All results below come from a machine-learned surrogate that estimates what the named method would give; none is a calculation or measurement. Some random noise has been added.

For reference, the surrogate HSE06 neutral complex binding energy for a pair of adjacent defects in monolayer WSe2 comprising the Ti_W substitutional defect and Hf substituting for W is 1.28 eV.
In surrogate HSE06, the defect binding energy (pair and separate parts all uncharged, positive means bound) associated with the product of a single W interstitial falling into a vacant Ga site in GaP is 4.9 eV.
Surrogate HSE06 pair binding energy (energy of the isolated neutral defects minus that of the neutral pair) for La at a site normally held by In immediately neighbouring vanadium at an interstitial site in crystalline InGaZnO4, with Ga and Zn ordered in rows: 0.57 eV.
Method: surrogate HSE06; property: neutral-state binding energy; structure: an adsorbed Al atom paired with a single W adatom at nearest-neighbour distance in monolayer WSe2; value: about 0.8 eV.
Evaluating the neutral binding energy (referenced to the two isolated neutral defects, positive if pairing is favoured) for the Mn interstitial immediately neighbouring the Nb interstitial in Si3N4 with surrogate HSE06 gives 2.4 eV.
Within the surrogate HSE06 approximation, the pair binding energy (neutral charge states, negative if unbound) for the first-neighbour pair formed by a single W vacancy and As at a site normally held by W in monolayer WSe2 takes the value 0.7 eV.
